Surrogate-model predictions

We ran ML-estimated r2SCAN+rVV10 on LaGa2(0001) on top of Nb3Te4(10-10) and found that its work of separation is 1.6 J m-2. We ran ML-estimated r2SCAN+rVV10 on LiI(100) on top of SrNiF6(11-20) and found that its work of separation is 0.7 J m-2. We ran ML-estimated r2SCAN+rVV10 on UO3(110) on top of MgSiAs2(101) and found that its work of separation is 1.1 J m-2. We ran ML-estimated r2SCAN+rVV10 on Na3P(10-10) on top of Ca3VN3(010) and found that its work of separation is 0.8 J m-2. We ran ML-estimated r2SCAN+rVV10 on F-43m ScPdSb(100) on F-43m InAs(110) and found that its work of separation is 1.1 J m-2. We ran ML-estimated r2SCAN+rVV10 on Ag(100) on top of Sb2Se3(100) (remark: this method failed a lab check: work of separation) and found that its work of separation is 0.7 J m-2. We ran ML-estimated r2SCAN+rVV10 on Fm-3m VN(100) on I4/mmm TiAl3(112) and found that its work of separation is 1.9 J m-2. We ran ML-estimated r2SCAN+rVV10 on P63/mmc Nb2GaC(0001) on Pm-3m VRh3(111) and found that its work of separation is 5.5 J m-2. We ran ML-estimated r2SCAN+rVV10 on ScAlO3(110) on top of Si2N2O(010) and found that its work of separation is 2.9 J m-2. We ran ML-estimated r2SCAN+rVV10 on Ni3Sn4(001) on top of Zn2SnO4(101) [spinel (111)] (remark: this method failed a lab check: work of separation) and found that its work of separation is 1.3 J m-2. We ran ML-estimated r2SCAN+rVV10 on ZrC(100) on top of Mo3Te4(10-11) and found that its work of separation is 0.8 J m-2. We ran ML-estimated r2SCAN+rVV10 on LaNbO4(110) on top of CaF2(111) and found that its work of separation is 0.7 J m-2. When Hf3AlN(001) on top of BaAg5(11-21) is calculated with ML-estimated r2SCAN+rVV10, the work of separation is 2.3 J m-2. We ran ML-estimated r2SCAN+rVV10 on MnPt(101) on top of Sr2Si(010) (remark: this method failed a lab check: work of separation) and found that its work of separation is 2.1 J m-2. When Fddd Ag2SO4(001) on P21/c SrBiO3(011) is calculated with ML-estimated r2SCAN+rVV10, the work of separation is 1.1 J m-2. When F-43m BeTe(110) on P3121 BaZnO2(10-10) is calculated with ML-estimated r2SCAN+rVV10, the work of separation is 1.5 J m-2. When Fm-3m Pt(100) on P63/mmc BaAgP(10-10) is calculated with ML-estimated r2SCAN+rVV10 (remark: this method failed a lab check: work of separation), the work of separation is 2.9 J m-2. We ran ML-estimated r2SCAN+rVV10 on V(110) on TiAl-ended Ti3AlC(001) (remark: this method has passed no lab check, and failed one on pairs that react) and found that its work of separation is 3.9 J m-2. We ran ML-estimated r2SCAN+rVV10 on CaF2(111) on top of AgInO2(01-12) and found that its work of separation is 0.7 J m-2. When P21/m TaSe3(10-2) on Pnma Sr3GeO(100) is calculated with ML-estimated r2SCAN+rVV10 (remark: this method failed a lab check: work of separation), the work of separation is 1.4 J m-2. We ran ML-estimated r2SCAN+rVV10 on HfH2(101) on top of Sr2TiO4(001) (remark: this method failed a lab check: work of separation) and found that its work of separation is 1 J m-2. When TiN(001) on NaTaO3(010) is calculated with ML-estimated r2SCAN+rVV10 (remark: this method failed a lab check: a work of adhesion's change between two substrates), the work of separation is 1.1 J m-2. We ran ML-estimated r2SCAN+rVV10 on VB(010) on top of TiTe2(0001) and found that its work of separation is 2.1 J m-2. We ran ML-estimated r2SCAN+rVV10 on RbH(100) on top of NbFeSb(100) and found that its work of separation is 1.1 J m-2.